Estimated by a model fitted to DFT

crystal, theory, ideal work of separation [J m⁻²]
SmRh(100) [Pm-3m]/Sc3InN(110) [Pm-3m] stack, ML-estimated r²SCAN+rVV10, 3.2